Surrogate-model predictions

1. Pb(001) on a Zr-terminated SrZrO3(101) substrate: estimated r²SCAN+rVV10 (remark: this method failed a lab check: a work of adhesion's change between two substrates) ideal work of separation (W_sep) 0.6 J/m2
2. cubic Na2Se(111) covered by cubic LaH2(111): estimated r²SCAN+rVV10 (remark: this method failed a lab check: work of separation) separation work 0.37 J/m2